Estimated by a model fitted to DFT

| crystal | space group | system | theory | result |
|---|---|---|---|---|
| Si2N2O | Cmc21 | migration of interstitial Ag, orthorhombic, charge +2 | estimated r2SCAN | migration energy 0.69 eV |
| Y2O3 | Ia-3 | vacancy-mediated P diffusion, bixbyite, on O's site, paired with a vacancy of O, charge +3 | ML-predicted HSE06 | kinetic barrier to long-range diffusion 1.87 eV |
| BeO | P63mc | interstitial W diffusion, wurtzite, charge 0 | ML-estimated r2SCAN | activation energy for migration 1.76 eV |
| zinc-blende CdTe | - | 0 state of Re atom at an interstitial site | ML-predicted r2SCAN | hopping barrier for long-range diffusion 0.8 eV |
| ZnS | - | interstitial Zr atom in charge state +1, zinc-blende | estimated r2SCAN | diffusion barrier 1.38 eV |
| hexagonal La2O3 | - | substitutional C on the O sublattice diffusing with a O vacancy [-2] | ML-predicted r2SCAN | energy barrier for diffusion (excluding formation) 2.18 eV |
| SiC | F-43m | Si-site Nb with an adjacent Si vacancy carrying total charge +3, 3C | estimated r2SCAN | rate-limiting migration barrier 5.67 eV |
| AlN | P63mc | migration of interstitial argon, wurtzite, charge 0 | ML-estimated HSE06 | energy barrier for diffusion (excluding formation) 1.02 eV |
| garnet Al5Y3O12 | - | interstitial vanadium diffusion, +5 charge state | ML-predicted r2SCAN | migration barrier 1.49 eV |
| ZrSiO4 | I41/amd | migration of interstitial calcium, zircon-type, charge +2 | surrogate r2SCAN | activation energy for migration 0.25 eV |
| rhombohedral YOF | - | Pd interstitial in the +1 charge state | ML-estimated r2SCAN | migration barrier 1.08 eV |
| TiO2 | P42/mnm | vacancy-mediated Ba_Ti (V_Ti partner) in the -6 charge state, rutile | surrogate r2SCAN | migration energy 2.26 eV |
| Al | Fm-3m | Ni migration by the vacancy mechanism, fcc, on Al's site, paired with a vacancy of Al | surrogate r2SCAN | migration enthalpy 0.96 eV |
| Al2O3 | - | 0 state of Se on O moving with a neighbouring V_O, corundum | surrogate HSE06 | migration barrier 5.04 eV |
| α-quartz germanium oxide | P3121 | migration of the vanadium interstitial, 5+ charge state | estimated r²SCAN | migration barrier 1.24 eV |
| Si | Fd-3m | migration of interstitial W, diamond-cubic, charge +2 | estimated r2SCAN | activation energy for migration 1.56 eV |